Machine-learning estimates, not calculations

ML-estimated r²SCAN+rVV10 predicts that P2/c InTaO4(010) on I41/amd TaBO4(110) has an ideal work of separation (W_sep) of 0.7 J/m².
ML-estimated r²SCAN+rVV10 gives CuAu3(111) [Pm-3m] deposited on Fe(100) [Im-3m] an ideal work of separation (W_sep) of 2.99 J/m².
ML-estimated r²SCAN+rVV10 gives MgCu2(111) [Fd-3m] deposited on NbAs(001) [I4_1md] an ideal work of separation (W_sep) of 3.7 J/m².
ML-estimated r²SCAN+rVV10 predicts that Mo(100) [Im-3m] deposited on Ir3Si4(100) [Pnma] has an ideal work of separation (W_sep) of 5.05 J/m².
ML-estimated r²SCAN+rVV10 gives a film of V(110) on C(111) (diamond type) (remark: this method failed its lab check) a separation work of 3.45 J/m².
ML-estimated r²SCAN+rVV10 gives I4/mmm PbF4(001) on Pmn21 AgCd2GaS4(100) an ideal work of separation (W_sep) of 0.57 J/m².
ML-estimated r²SCAN+rVV10 gives Zn(0001) [P6_3/mmc] deposited on Ta3B2(100) [P4/mbm] an ideal work of separation (W_sep) of 3.12 J/m².
ML-estimated r²SCAN+rVV10 predicts that CdTe(100) [F-43m] deposited on Rb2O(100) [Fm-3m] has an ideal work of separation (W_sep) of 0.53 J/m².
ML-estimated r²SCAN+rVV10 predicts that Ibam Ti6Ge5(110) on P-3c1 Mg4Nb2O9(0001) (remark: this method failed a lab check: work of separation) has an ideal work of separation (W_sep) of 0.86 J/m².
ML-estimated r²SCAN+rVV10 predicts that a film of Au(001) on M′-fergusonite-structured YTaO4(010) (remark: this method failed a lab check: a work of adhesion's change between two substrates) has a separation work of 0.61 J/m².
ML-estimated r²SCAN+rVV10 gives P63/mmc PtSn(10-10) on R-3m Sr2NI(0001) (remark: this method failed a lab check: work of separation) an ideal work of separation (W_sep) of 0.27 J/m².
ML-estimated r²SCAN+rVV10 gives P4/mmm CoPt(001) on Cmcm ScGe(001) an ideal work of separation (W_sep) of 3.52 J/m².
ML-estimated r²SCAN+rVV10 gives CaAg(001) [Cmcm] deposited on HoTl(110) [Pm-3m] an ideal work of separation (W_sep) of 1.61 J/m².
ML-estimated r²SCAN+rVV10 predicts that Pm-3m HoRh(111) on Pm-3n W(111) has an ideal work of separation (W_sep) of 4.78 J/m².
ML-estimated r²SCAN+rVV10 gives CdF2(110) [Fm-3m] deposited on Ca3SiO(100) [Pnma] an ideal work of separation (W_sep) of 2.36 J/m².
ML-estimated r²SCAN+rVV10 gives R-3m KLaO2(0001) on I4/mmm Cs2HgO2(110) an ideal work of separation (W_sep) of 0.35 J/m².
ML-estimated r²SCAN+rVV10 predicts that ZrMo2(100) [Fd-3m] deposited on Fe3Al(100) [Fm-3m] has an ideal work of separation (W_sep) of 4.49 J/m².
ML-estimated r²SCAN+rVV10 predicts that NbSi2(10-11) [P6_222] deposited on InTaO4(010) [P2/c] (remark: this method failed a lab check: work of separation) has an ideal work of separation (W_sep) of 1.83 J/m².
ML-estimated r²SCAN+rVV10 predicts that V3Sn(100) [Pm-3n] deposited on Cu3NbS4(100) [P-43m] (remark: this method failed a lab check: work of separation) has an ideal work of separation (W_sep) of 1.75 J/m².
ML-estimated r²SCAN+rVV10 gives a film of CuPd(110) on orthorhombic perovskite-structured LaInO3(001) (remark: this method failed a lab check: a work of adhesion's change between two substrates) a separation work of 1.58 J/m².
ML-estimated r²SCAN+rVV10 predicts that GaAs(110) [F-43m] deposited on KTaO3(110) [Pm-3m] has an ideal work of separation (W_sep) of 1.08 J/m².
ML-estimated r²SCAN+rVV10 gives PbTiO3(100) [Pm-3m] deposited on BN(0001) [P6_3/mmc] an ideal work of separation (W_sep) of 0.44 J/m².
ML-estimated r²SCAN+rVV10 gives P63/mmc Sr(0001) on Pm-3m TmTl(110) an ideal work of separation (W_sep) of 1.34 J/m².
ML-estimated r²SCAN+rVV10 predicts that P-6m2 LiPd(0001) on P-3m1 Pd3P2S8(0001) (remark: this method failed a lab check: work of separation) has an ideal work of separation (W_sep) of 0.95 J/m².